Surrogate-model predictions for possibly hypothetical materials.

Ti4Al6PoGe4 (space group Amm2, #38)
functional: ML-r2SCAN, quasi-harmonic to first order
r2SCAN-calculated average linear thermal expansivity at T = 300 K: 12.6 10⁻⁶/K

NaTiSe2 (space group R-3m, #166)
functional: ML-r2SCAN, quasi-harmonic to first order
r2SCAN-calculated average linear thermal expansivity at T = 300 K: 20.5 10⁻⁶/K

Dy3Hg3Bi4Sb5 (space group Fm-3m, #225)
functional: ML-r2SCAN+rVV10
average linear thermal expansion coefficient at 300 K: 16.1 10⁻⁶/K

K3Na3I2O4 (space group C2/c, #15)
functional: ML-r2SCAN
average linear thermal expansion coefficient at 300 K: 30.3 10⁻⁶/K

BeCd7Te8 (space group F-43m, #216)
functional: ML-r2SCAN+rVV10
average linear thermal expansion coefficient at 300 K: 5.5 10⁻⁶/K

CsRb2Bi (space group Fm-3m, #225)
functional: ML-r2SCAN+rVV10
average linear thermal expansion coefficient at 300 K: 35.5 10⁻⁶/K

LaIr2As2 (space group P4/nmm, #129)
functional: ML-r2SCAN, quasi-harmonic to first order
r2SCAN-calculated average linear thermal expansivity at T = 300 K: 10.2 10⁻⁶/K

Cu4WO5 (space group Cmcm, #63)
functional: ML-r2SCAN
average linear thermal expansion coefficient at 300 K: 7.6 10⁻⁶/K

HfTi7Fe3Ge2B3 (space group C2/m, #12)
functional: ML-r2SCAN, quasi-harmonic to first order
r2SCAN-calculated average linear thermal expansivity at T = 300 K: 7.9 10⁻⁶/K

PdSi2 (space group Fm-3m, #225)
functional: ML-r2SCAN
average linear thermal expansion coefficient at 300 K: 11.2 10⁻⁶/K

SbP2O7 (space group P21)
functional: ML-r2SCAN
average linear thermal expansion coefficient at 300 K: 8.4 10⁻⁶/K

HfZr3O4 (space group Pm-3m)
functional: ML-r2SCAN, quasi-harmonic to first order
r2SCAN-calculated average linear thermal expansivity at T = 300 K: 8.0 10⁻⁶/K

perovskite YVO3 (space group Pnma, #62)
functional: ML-r2SCAN+U
average linear thermal expansion coefficient at 300 K: 7.8 10⁻⁶/K

Pt2Ge3 (space group Cmcm, #63)
functional: ML-r2SCAN
average linear thermal expansion coefficient at 300 K: 12.0 10⁻⁶/K

VCu7Ni5Pd7 (space group P4/mmm)
functional: ML-r2SCAN, quasi-harmonic to first order
r2SCAN-calculated average linear thermal expansivity at T = 300 K: 12.9 10⁻⁶/K

TaNbC (space group P3m1)
functional: ML-r2SCAN, quasi-harmonic to first order
r2SCAN-calculated average linear thermal expansivity at T = 300 K: 4.5 10⁻⁶/K

NiHf2Te2 (space group P-3m1, #164)
functional: ML-r2SCAN, quasi-harmonic to first order
r2SCAN-calculated average linear thermal expansivity at T = 300 K: 13.0 10⁻⁶/K

Sn2CdGeTe4 (space group P21, #4)
functional: ML-r2SCAN+rVV10, quasi-harmonic to first order
r2SCAN-calculated average linear thermal expansivity at T = 300 K: 14.9 10⁻⁶/K

LiAgO (space group I4/mmm, #139)
functional: ML-r2SCAN, quasi-harmonic to first order
r2SCAN-calculated average linear thermal expansivity at T = 300 K: 13.5 10⁻⁶/K

Y2SeO5 (space group P-1)
functional: ML-r2SCAN, quasi-harmonic to first order
r2SCAN-calculated average linear thermal expansivity at T = 300 K: 8.6 10⁻⁶/K

HfAu3Ge2 (space group C2/m, #12)
functional: ML-r2SCAN, quasi-harmonic to first order
r2SCAN-calculated average linear thermal expansivity at T = 300 K: 13.9 10⁻⁶/K

SrSn2WO6 (space group Fm-3m, #225)
functional: ML-r2SCAN
average linear thermal expansion coefficient at 300 K: 15.7 10⁻⁶/K

CoGa3 (space group P42/mnm, #136)
functional: ML-r2SCAN
average linear thermal expansion coefficient at 300 K: 10.7 10⁻⁶/K

Cr2Os6C (space group P-3m1)
functional: ML-r2SCAN, quasi-harmonic to first order
r2SCAN-calculated average linear thermal expansivity at T = 300 K: 5.8 10⁻⁶/K

TaF5 (tantalum pentafluoride) (space group I4/m, #87)
functional: ML-r2SCAN+rVV10
average linear thermal expansion coefficient at 300 K: 26.9 10⁻⁶/K

Li3TlTc3Ni9P8O32 (space group Fdd2)
functional: ML-r2SCAN+U
average linear thermal expansion coefficient at 300 K: 7.4 10⁻⁶/K

Nb3Y3C (space group Fd-3m, #227)
functional: ML-r2SCAN, quasi-harmonic to first order
r2SCAN-calculated average linear thermal expansivity at T = 300 K: 7.3 10⁻⁶/K

DyPuIn4Si2Ru (space group P1)
functional: ML-r2SCAN
average linear thermal expansion coefficient at 300 K: 12.5 10⁻⁶/K

K2CuFe2(SH)S3 (space group Aem2, #39)
functional: ML-r2SCAN, quasi-harmonic to first order
r2SCAN-calculated average linear thermal expansivity at T = 300 K: 22.7 10⁻⁶/K

SnO (tin monoxide) (space group P-62m, #189)
functional: ML-r2SCAN
average linear thermal expansion coefficient at 300 K: 16.2 10⁻⁶/K

Ba3CdTc4O14 (space group C2/c)
functional: ML-r2SCAN, quasi-harmonic to first order
r2SCAN-calculated average linear thermal expansivity at T = 300 K: 8.2 10⁻⁶/K

La2Si3 (space group Cmcm, #63)
functional: ML-r2SCAN+rVV10
average linear thermal expansion coefficient at 300 K: 11.2 10⁻⁶/K